Estimated by a model fitted to DFT

[ML-predicted r²SCAN+rVV10] cubic TaN(100)/Rb2S(110) junction (remark: this method failed a lab check: work of separation): work of interfacial separation = 0.65 J m-2
[ML-predicted r²SCAN+rVV10] P63/mmc PtSb(10-11) on Fm-3m YPo(100): work of interfacial separation = 1.97 J m-2
[ML-predicted r²SCAN+rVV10] KLaO2(0001)/Mg2Si(111) junction: work of interfacial separation = 0.2 J m-2
[ML-predicted r²SCAN+rVV10] Al(111) coating on LaGaO3(010) (remark: this method failed a lab check: a work of adhesion's change between two substrates): work of separation (WoS) = 2.33 J m-2